Predictions of a model fitted to DFT for materials that may not exist

| Crystal | Symmetry | System | Method | Lattice thermal conductivity along the c axis [W m-1 K-1] |
|---|---|---|---|---|
| RuTa2O7Cl | Cmmm | calculated at 300 K | ML-r2SCAN | 12.3 |
| SrAgScTe3 | P21/m | calculated at 300 K | ML-r2SCAN | 0.89 |
| CsLaS2 | P-1 | calculated at 300 K | ML-r2SCAN+rVV10 | 1.56 |
| BaSeO4 | Cmce | at 300 K | ML-r2SCAN | 1.40 |
| Zn2VN3 | Cmc21 | at 300 K | ML-r2SCAN | 29.6 |
| PbPdO2 | I4/mmm | calculated at 300 K | ML-r2SCAN | 6.5 |
| FeGeSbO6 | P42nm | calculated at 300 K | ML-r2SCAN+U | 27.0 |
| FrLaS2 | P63/mmc | calculated at 300 K | ML-r2SCAN+rVV10 | 1.80 |
| Ca2Er4Cd2Mo2S13 | Cmcm | calculated at 300 K | ML-r2SCAN | 1.70 |
| Sc2Be11Mo2N12 | P2/m | at 300 K | ML-r2SCAN | 15.4 |
| Pr2O2(CN2) | C2/m | calculated at 300 K | ML-r2SCAN | 6.4 |
| Gd6U2TaInO17 | Cmcm | calculated at 300 K | ML-r2SCAN | 3.37 |
| Sr3CrTi2O9 | C2/m | at 300 K | ML-r2SCAN+U | 5.4 |
| C18H18Cl2O | P-1 | calculated at 300 K | ML-r2SCAN+rVV10 | 1.45 |
| SrZn3Ni22P4O38 | P21/c | calculated at 300 K | ML-r2SCAN+U | 5.5 |
| Li2GeSe3 | P-1 | calculated at 300 K | ML-r2SCAN+rVV10 | 1.48 |